Estimated by a model fitted to DFT

{"compound": "Al (110)/Ta₂B (101) interface", "method": "ML-r²SCAN+rVV10", "work of separation W_sep [J/m^2]": 3.99}
{"compound": "Fm-3m Al(111) on F-43m ScNiBi(110)", "method": "ML-r²SCAN+rVV10", "remark": "this method failed a lab check: work of separation", "work of separation W_sep [J/m^2]": 1.83}
{"compound": "P63/mcm Zr5Al3C(10-10) on P4/mmm TiAl(001)", "method": "ML-r²SCAN+rVV10", "work of separation W_sep [J/m^2]": 4.01}
{"compound": "interface between RuAl (110) and Ru-terminated RuSi (111)", "method": "ML-r²SCAN+rVV10", "remark": "this method has passed no lab check, and failed one on pairs that react", "work of separation W_sep [J/m^2]": 3.77}
{"compound": "Cmcm Fe3Al2Si4(010) on Fm-3m PbS(110)", "method": "ML-r²SCAN+rVV10", "remark": "this method failed a lab check: work of separation", "work of separation W_sep [J/m^2]": 1.53}
{"compound": "Y₂BiO₂ (001)/TbMg (110) interface", "method": "ML-r²SCAN+rVV10", "work of separation W_sep [J/m^2]": 1.99}
{"compound": "interface between Pb (111) and BeO (10−10)", "method": "ML-r²SCAN+rVV10", "remark": "this method failed a lab check: a work of adhesion's change between two substrates", "work of separation W_sep [J/m^2]": 0.4}
{"compound": "ThRh₃ (100)/Co₂FeGa (111) interface", "method": "ML-r²SCAN+rVV10", "work of separation W_sep [J/m^2]": 5.23}
{"compound": "MnPd (101)/KAgO (101) interface", "method": "ML-r²SCAN+rVV10", "remark": "this method failed a lab check: work of separation", "work of separation W_sep [J/m^2]": 1.15}
{"compound": "Pm-3m SrMg(110) on Fm-3m HoS(100)", "method": "ML-r²SCAN+rVV10", "work of separation W_sep [J/m^2]": 0.94}
{"compound": "PbBrF (001)/ZnGa₂O₄ (100) interface", "method": "ML-r²SCAN+rVV10", "work of separation W_sep [J/m^2]": 0.92}
{"compound": "TiSe (10-10)/hexagonal CdSe (10-10) interface", "method": "ML-r²SCAN+rVV10", "remark": "this method failed a lab check: work of separation", "work of separation W_sep [J/m^2]": 0.56}